Estimates, from a fitted model

# ML-estimated E_g [electron-volts]; ML-estimated volume per atom [Å³ per atom]; ML-estimated thermal conductivity [W/m·K]; ML-estimated enthalpy of formation [eV atom⁻¹]
KPrSnTe4: 1.03 36.9 0.62 -1.0
SrPd(VO4)2: 1.50 13.94 2.41 -2.2
Ga2SnTe4 (space group R-3m, #166): 0.65 30.8 0.91 -0.41
Ga0.7Sb1.3Se0.06: 0.68 28.0 2.78 -0.20
CuLi0.02Ag0.98Se: 0.56 18.38 0.358 -0.17
Sr2Ag0.2Cu1.8HfS5 (space group C2/m, #12): 1.64 20.9 0.82 -1.6
Co(SbS2)2: 1.13 21.7 1.38 -0.36
Pr0.15Er0.85I3: 3.39 41.9 0.59 -1.6
LaAl4TlSe8: 2.64 26.6 0.59 -1.2
EuCuOF: 1.92 14.54 2.35 -2.6
Cu1.94Ag0.06MgSn3S8: 1.19 20.2 1.42 -0.67
Al3.2In0.8C3: 2.08 12.36 10.2 -0.15
LiTiCu3As4: 0.92 17.91 5.9 -0.41
CsBa2Ta3O10: 3.62 15.37 1.71 -3.2
BaGdAgSe3 (space group Cmcm): 2.12 27.0 0.92 -1.7
Sr0.2Ca0.8PdF6: 2.99 14.32 1.64 -2.5